Machine-learning estimates, not calculations

Calculations on R3̄m BaSiF₆(112̄0) covered by Fm3̄m Ir(111) with ML-predicted r2SCAN+rVV10 (remark: this method failed a lab check: work of separation) yield a work of separation of 0.4 J/m². Calculations on P4₂/mmc PtS(101) covered by R3̄m B₆P(101̄1) with ML-predicted r2SCAN+rVV10 yield a work of separation of 2.1 J/m². Calculations on Ni(001) on WO2(111) (tugarinovite structure) with ML-predicted r2SCAN+rVV10 (remark: this method has passed no lab check, and failed one on pairs that react) yield a work of separation of 2.4 J/m². With ML-predicted r2SCAN+rVV10, we obtain for P6/mmm YSi₂(101̄0) covered by P4/mmm CuAu(101) a work of separation of 2.4 J/m². Calculations on Fm3̄m HoS(100) covered by P6̄m2 WN(101̄2) with ML-predicted r2SCAN+rVV10 yield a work of separation of 2.6 J/m². With ML-predicted r2SCAN+rVV10, we obtain for I4̄2m Cu₂HgSiTe₄(110) covered by R3̄m B₆P(101̄1) a work of separation of 1.2 J/m². Calculations on P6₃/mmc Hf(101̄0) covered by Fm3̄m ScS(100) with ML-predicted r2SCAN+rVV10 yield a work of separation of 2 J/m². Calculations on P4̄2₁c Pd₄S(100) covered by Im3̄m W(110) with ML-predicted r2SCAN+rVV10 yield a work of separation of 5 J/m². Calculations on P6/mmm TiB₂(0001) covered by Pm3̄m NbRh₃(110) with ML-predicted r2SCAN+rVV10 yield a work of separation of 6.1 J/m². Calculations on Fm3̄m PbS(100) covered by I4/mmm Sr₄As₂O(001) with ML-predicted r2SCAN+rVV10 yield a work of separation of 0.8 J/m². Calculations on R3̄m B₆P(0001) covered by F4̄3m GaSb(110) with ML-predicted r2SCAN+rVV10 yield a work of separation of 1.9 J/m². With ML-predicted r2SCAN+rVV10, we obtain for Fm3̄m Li₂Te(111) covered by P4mm BaTiO₃(100) a work of separation of 1 J/m². With ML-predicted r2SCAN+rVV10, we obtain for R3̄m RbPrSe₂(101̄4) covered by P2₁3 CoSi(110) (remark: this method failed a lab check: work of separation) a work of separation of 0.9 J/m². Calculations on C2/m Nb2Se(001) on Im-3m Li(110) with ML-predicted r2SCAN+rVV10 yield a work of separation of 1.2 J/m². With ML-predicted r2SCAN+rVV10, we obtain for Pnma NdScO₃(100) covered by P3₂21 SiO₂(011̄1) a work of separation of 2.4 J/m². With ML-predicted r2SCAN+rVV10, we obtain for Fm3̄m NaI(110) covered by I4̄3m Pd₁₆S₇(110) (remark: this method failed a lab check: work of separation) a work of separation of 0.9 J/m². Calculations on Pnma MoO₃(100) covered by P6₃/mmc Zn(0001) with ML-predicted r2SCAN+rVV10 (remark: this method failed a lab check: work of separation) yield a work of separation of 0.7 J/m². Calculations on Pnma CaTiO₃(010) covered by Pnma GdScO₃(100) with ML-predicted r2SCAN+rVV10 yield a work of separation of 1.7 J/m². Calculations on Pmmn Ag₃Sn(100) covered by Im3̄m Mo(110) with ML-predicted r2SCAN+rVV10 yield a work of separation of 3.2 J/m². Calculations on R-3m Sb(0001) on I4/mcm Mo2B(101) with ML-predicted r2SCAN+rVV10 yield a work of separation of 2.5 J/m². Calculations on Pm3̄m VTc(110) covered by Fd3̄m Bi₂Ir₂O₇(110) with ML-predicted r2SCAN+rVV10 yield a work of separation of 3.7 J/m². With ML-predicted r2SCAN+rVV10, we obtain for Pnma Bi₂S₃(100) covered by F4̄3m ZnS(110) a work of separation of 0.4 J/m². With ML-predicted r2SCAN+rVV10, we obtain for P6/mmm YCu5(11-21) on Fm-3m Rh(110) a work of separation of 4 J/m². Calculations on C2/c SrGa₄O₇(100) covered by P6̄2m Pd₂Si(112̄1) with ML-predicted r2SCAN+rVV10 (remark: this method failed a lab check: work of separation) yield a work of separation of 1.9 J/m².